Estimated by a model fitted to DFT

With ML-HSE06, we obtain for a nearest-neighbor pair of rhenium replacing a silicon atom and niobium at a hafnium site in hafnon, HfSiO4 a complex binding energy, Nb_Hf(0) + Re_Si(0) → Nb_Hf–Re_Si(0) of 0.76 eV.

With ML-HSE06, we obtain for S on the Si site next to a Cr atom at an interstitial site in diamond cubic Si in Fd-3m a binding energy of the +1 complex of 1.23 eV.

With ML-HSE06, we obtain for the Re_Zn-Sn_Ga pair in crystalline InGaZnO4, with Ga and Zn ordered in rows a binding energy (positive if they attract) (Fermi level at the valence band's top) of -1.37 eV.

Calculations on Ga on Si's site next to Sb on C's site in 4H-SiC in P63mc with ML-predicted HSE06 yield a fixed-charge binding energy (q = +2) of 1.16 eV.

Calculations on As on Al's site next to B on Al's site in wurtzite AlN in P63mc with estimated HSE06 yield an energy released by the reaction As_Al(+2) + B_Al(0) → As_Al–B_Al(+2) of 0.31 eV.

Calculations on one O atom in place of a host N atom next to As at a site normally held by Ga in wurtzite GaN with estimated HSE06 yield a binding energy (positive if they attract) (As_Ga(0) + O_N(+1) → As_Ga–O_N(+1)) of 0.88 eV.

With surrogate HSE06, we obtain for As on S's site next to Cl on S's site in bulk 2H-WS2 a binding energy in the neutral charge state of 1.41 eV.

Calculations on the nearest-neighbour configuration of Li at an interstitial site and one O atom in an interstitial position in alpha-quartz SiO2 in P3221 with ML-predicted HSE06 yield a binding energy (positive if they attract) (Fermi level at the conduction band's bottom) of 1.01 eV.